Surrogate-model predictions

crystal, case, functional, remark, result
bixbyite In2O3, 1NN complex of the Cu interstitial with the Al_In substitutional defect, ML-HSE06, shallow levels aren't counted, position of the +2/+1 level above the VBM 1.58 eV
C-type Y2O3, first-neighbour pair formed by a single Mn interstitial and the V_Y defect, ML-predicted HSE06, shallow levels aren't counted, transition level above valence band (-1/-2) 3.87 eV